At the ML-DFT (r2SCAN) level, Y3MnGa12 [P4/mmm] shows an ε1 at 633 nm of -13.5.

According to ML-DFT (r2SCAN), MgAlPd₂O₇ [Pmmn, #59] has an ε1 at 633 nm of 6.9.

According to ML-DFT (r2SCAN), SrAg₁₀Zn₂ [Fmmm, #69] has an ε1 at 633 nm of -19.7.

At the ML-DFT (r2SCAN) level, Y₃MgNi₁₂ [P4/mmm, #123] shows an ε1 at 633 nm of -1.0.

At the ML-DFT (r2SCAN) level, Mg₄Os₂Ni [R3̄m, #166] shows an ε1 at 633 nm of -3.4.

At the ML-DFT (r2SCAN) level, La₂Pt₃InP₄ [P4̄m2, #115] shows an ε1 at 633 nm of 5.2.

According to ML-DFT (r2SCAN), SrAu₅Ge₂ [Immm, #71] has an ε1 at 633 nm of -3.8.

According to ML-DFT (r2SCAN), Ga₂Mn₂Si₂N [C2/m, #12] has an ε1 at 633 nm of 7.6.

According to ML-DFT (r2SCAN), Y₂MnPt₇P₃ [I4̄m2, #119] has an ε1 at 633 nm of 2.2.

At the ML-DFT (r2SCAN) level, AuPb4SeS2 [P2/m] shows an ε1 at 633 nm of 10.2.

At the ML-DFT (r2SCAN) level, VRh₈ [I4/mmm, #139] shows an ε1 at 633 nm of -29.2.

According to ML-DFT (r2SCAN), Ca₂MgZn₃Ge₄ [P4̄m2, #115] has an ε1 at 633 nm of 10.9.